Learned estimates of DFT results for known or invented materials (not calculations)

With ML-DFT (r2SCAN), we obtain for La₂GeO₄Se [Pbcm] (T/K = 300) a phonon thermal conductivity (κ_ph) of 2.1 W/(m·K). Calculations on In₂TiO₄ [P2₁/c] (T/K = 300) with ML-r²SCAN+U yield a phonon thermal conductivity (κ_ph) of 3.4 W/(m·K). With ML-r²SCAN+U, we obtain for Al₂SeS₅ [C2/c] (T/K = 300) a phonon thermal conductivity (κ_ph) of 4 W/(m·K). Calculations on YSbO₄ [Pnna] (T/K = 300) with ML-DFT (r2SCAN) yield a phonon thermal conductivity (κ_ph) of 7 W/(m·K). With ML-DFT (r2SCAN), we obtain for Rb₄HgF₇ [C2/m] (T/K = 300) a phonon thermal conductivity (κ_ph) of 0.8 W/(m·K). With ML-r²SCAN+rVV10, we obtain for H₈C₁₄N₃Cl₃O₅ [P-1] (T/K = 300) a phonon thermal conductivity (κ_ph) of 1.5 W/(m·K). With ML-r²SCAN+rVV10, we obtain for SrSnP₂Se₈ [P-3] (T/K = 300) a phonon thermal conductivity (κ_ph) of 0.5 W/(m·K). Calculations on Mg₃Fe₃TiO₈ [R-3m] (T/K = 300) with ML-r²SCAN+U yield a phonon thermal conductivity (κ_ph) of 8 W/(m·K). With ML-DFT (r2SCAN), we obtain for Ba₂TiMnCuSb₂O₁₂ [C2/c] (T/K = 300) a phonon thermal conductivity (κ_ph) of 3.0 W/(m·K). With ML-r²SCAN+U, we obtain for SrSeO₄ (strontium selenate) [Cmcm] (T/K = 300) a phonon thermal conductivity (κ_ph) of 3.2 W/(m·K). Calculations on SrZnSbF [P4/nmm] (T/K = 300) with ML-DFT (r2SCAN) yield a phonon thermal conductivity (κ_ph) of 2.6 W/(m·K). Calculations on Y₆NiSn₂S₁₄ [P3] (T/K = 300) with ML-DFT (r2SCAN) yield a phonon thermal conductivity (κ_ph) of 1.2 W/(m·K).